Estimated by a model fitted to DFT

monoclinic HfO2 [P21/c], interstitial Cu next to interstitial Li; estimated HSE06 (remark: shallow levels aren't counted); transition level above valence band (+2/0): 4.52 eV
ZrHfO4 [Pc], Fe_Hf-Al_Zr, atomically ordered alloy; estimated HSE06 (remark: shallow levels aren't counted); transition level above valence band (0/-1): 1.18 eV